ML-r2SCAN meta-GGA predicts that the interface between VRh and AlP(110) has a γ_int of 0.41 J/m^2. ML-r2SCAN meta-GGA predicts that NbSn2 on ZnSe(001) has a γ_int of 0.72 J/m^2. ML-r2SCAN meta-GGA gives the interface between Sc5Sn3 and AlN(000-1) a γ_int of 1.53 J/m^2. ML-r2SCAN meta-GGA gives the interface between Lu and Si(111) a γ_int of -1.62 J/m^2. ML-r2SCAN meta-GGA predicts that the interface between PtCoO2 and diamond(111) has a γ_int of 2.10 J/m^2. ML-r2SCAN meta-GGA gives the interface between YB12 and BP(001) a γ_int of 1.80 J/m^2. ML-r2SCAN meta-GGA gives YSe on CdSe(000-1) a γ_int of -0.98 J/m^2. ML-r2SCAN meta-GGA predicts that K on AlP(001) has a γ_int of 0.30 J/m^2. ML-r2SCAN meta-GGA gives the interface between Ag and GaSb(110) a γ_int of 0.66 J/m^2. ML-r2SCAN meta-GGA predicts that the interface between YIn and Ge(110) has a γ_int of -0.68 J/m^2. ML-r2SCAN meta-GGA predicts that the interface between Ir and 6H-SiC(000-1) has a γ_int of 0.33 J/m^2. ML-r2SCAN meta-GGA gives Lu5Si3 on Si(111), with segregated S a γ_int of -0.10 J/m^2. ML-r2SCAN meta-GGA predicts that the interface between Mg2Er and 4H-SiC(0001) has a γ_int of 0.94 J/m^2. ML-r2SCAN meta-GGA gives the interface between PdSn and ZnO(10-10) a γ_int of 1.25 J/m^2. ML-r2SCAN meta-GGA predicts that the interface between RhSn2 and Si(111), with Zn segregation has a γ_int of 0.54 J/m^2. ML-r2SCAN meta-GGA gives the interface between Ta3Sn and Ge(001) a γ_int of 0.80 J/m^2.